Estimates, from a fitted model

For each compound: ML-estimated elastic constant C12 [GPa]; ML-estimated melting temperature T_m [kelvins]; ML-estimated total thermal conductivity [W/(m K)]
Zr₀.₉₆Ti₀.₀₄W₂O₈ | 72 1736 3.98
Y5N4 | 72 2336 22.4
Ti₅Sn₂.₂Al₀.₈ | 94 1796 3.84
Nb₀.₁V₀.₉ | 125 2037 19.2
Mn₀.₀₂Ti₀.₉₈C₀.₉₇ | 114 3231 39.7
SeF6 | 3.35 154 1.47
LiCdF3 | 48.1 1099 2.58
Sc₀.₈Zr₀.₂V₆Sn₆ | 76 1585 3.29
MnCd2 | 48.8 972 22.9
tetragonal NaGaTe₁.₉₅Se₀.₀₅ [I4̄2d] | 23.5 929 1.08
In₀.₇Sn₀.₃ | 36.8 393 28.2
Mg3Al2Ge1.5Si1.5O12 | 106 1857 3.45
InSb₃ | 34.0 638 12.5
Fe₁.₉₅Cr₀.₀₅O₃ | 154 1755 9.6
Sm₂Ge₂O₇ | 88 1765 2.56
rhombohedral MgPdO₂ [R3̄m] | 96 1888 33.6
Mn₀.₈Cr₀.₂As | 38.3 1202 6.4
Sn0.9Nb0.1O2 | 137 1966 27.4
RbYF₄ | 27.8 1242 2.52
tetragonal CsBrF [P4/nmm] | 11.9 565 0.60
K₂AgBiCl₆ | 21.3 711 0.422
Ti₀.₈₄V₀.₁₆ | 91 1584 14.0
CdIr2S4 | 95 1679 7.5
Ti₀.₁₄Se₀.₈₆B₂ | 53 1693 16.6